Within ML-r²SCAN+U, dolomite-type CaCo(CO3)2 is found to have a mean electron effective mass of 11 m_e.
CuSi6Sb7Te8Cl24 (space group P-1) was studied in ML-r²SCAN+rVV10, where its mean electron effective mass equals 1.6 m_e.
Within ML-r²SCAN+U, La6InCo3Bi2O16 (space group P-42m) is found to have a mean electron effective mass of 0.7 m_e.
Hf2O(VO4)2 (space group C2/m) was studied in ML-r²SCAN, where its mean electron effective mass equals 2.4 m_e.
Sr3Y6Al2F30 (space group P4/mmm) was studied in ML-r²SCAN, where its mean electron effective mass equals 0.9 m_e.
Within ML-r²SCAN+rVV10, ZrH10C12Br2O6 (space group P-1) is found to have a mean electron effective mass of 8 m_e.
Within ML-r²SCAN, KBa3Ir2NbO12 (space group R3m) is found to have a mean electron effective mass of 2.2 m_e.
Within ML-r²SCAN+rVV10, C7H9N3O2 (space group P-1) is found to have a mean electron effective mass of 6 m_e.
Within ML-HSE06 with spin-orbit coupling where it matters, over all directions, Cs5K3RbCu3P4 (space group P6322) is found to have a mean electron effective mass of 0.4 m_e.
Within ML-HSE06 with spin-orbit coupling where it matters, over all directions, Zn3P2S8 (space group P-3m1) is found to have a mean electron effective mass of 0.7 m_e.
CsLi2BrCl2 (space group Cmcm) was studied in ML-r²SCAN+rVV10, where its mean electron effective mass equals 0.4 m_e.
LiSr2AgO4 (space group P4/mmm) was studied in ML-r²SCAN, where its mean electron effective mass equals 0.7 m_e.
K4YPu3GePdO16 (space group P21) was studied in ML-r²SCAN, where its mean electron effective mass equals 7 m_e.
Within ML-r²SCAN, LiNbO3 (space group Pnma) is found to have a mean electron effective mass of 0.7 m_e.
Within ML-r²SCAN, Ba2Ti4SO13 (space group P63mc) is found to have a mean electron effective mass of 4 m_e.
HoNi2O5 (space group Pbam) was studied in ML-r²SCAN+U, where its mean electron effective mass equals 2.7 m_e.
Within ML-r²SCAN+rVV10, Rb12VGaGe4Te9S9 (space group P21) is found to have a mean electron effective mass of 5 m_e.
Within ML-r²SCAN, Li13As4N10Cl3 (space group Fm-3m) is found to have a mean electron effective mass of 0.5 m_e.
PbVF5 (space group I4/m) was studied in ML-r²SCAN+U, where its mean electron effective mass equals 15 m_e.
Na2TlYBr6 (space group R3) was studied in ML-r²SCAN+rVV10, where its mean electron effective mass equals 2.6 m_e.
Within ML-r²SCAN+rVV10, C4Li9NO4S (space group Pc) is found to have a mean electron effective mass of 2.0 m_e.
Within ML-HSE06 with spin-orbit coupling where it matters, over all directions, Ca3La6Sn2P2O19 (space group Cmcm) is found to have a mean electron effective mass of 1.3 m_e.
SrBiIrFeO6 (space group R3) was studied in ML-r²SCAN+U, where its mean electron effective mass equals 3 m_e.
ZnCl2 (space group P42/mnm) was studied in ML-r²SCAN, where its mean electron effective mass equals 0.4 m_e.
Rb2Zr(AsO4)2 (space group P-3) was studied in ML-r²SCAN, where its mean electron effective mass equals 0.8 m_e.
Within ML-r²SCAN, NaTaO2F2 (space group P21/m) is found to have a mean electron effective mass of 1.5 m_e.
Within ML-r²SCAN+rVV10, Zn4H6N8O8 (space group P21) is found to have a mean electron effective mass of 16 m_e.
C6H14MnW8O14 (space group P-1) was studied in ML-r²SCAN+rVV10, where its mean electron effective mass equals 3 m_e.
Within ML-r²SCAN+rVV10, Li2SrPaBr8 (space group P2/m) is found to have a mean electron effective mass of 18 m_e.
CoSO4Cl (space group P-1) was studied in ML-r²SCAN+U+rVV10, where its mean electron effective mass equals 11 m_e.
Cs8Au4HCl3 (space group R-3m) was studied in ML-r²SCAN+rVV10, where its mean electron effective mass equals 0.5 m_e.
Within ML-r²SCAN, Nb2Zn2Cd2O9 (space group C2/m) is found to have a mean electron effective mass of 0.7 m_e.